Estimated by a model fitted to DFT

Calculations on the nearest-neighbour pair of interstitial F and one Al atom in place of a host Si atom in 4H-SiC with ML-predicted HSE06 yield a binding energy (positive if they attract) (Al_Si(-1) + F_i(-1) → Al_Si–F_i(-2)) of -0.27 eV.
Calculations on the first-neighbour pair formed by a single Cu interstitial and C substituting for N in wurtzite GaN (P63mc) with ML-HSE06 yield a Fermi-level-dependent binding energy at the conduction band's bottom of 0.96 eV.
Calculations on a Be_i interstitial beside a V_Hf vacancy in monoclinic HfO2 with ML-HSE06 yield a fixed-charge binding energy (q = +2) of 1.66 eV.
With estimated HSE06, we obtain for a complex of niobium at an aluminum site and silicon at an aluminum site in theta-Al2O3 a complex binding energy with E_F at mid-gap of -0.37 eV.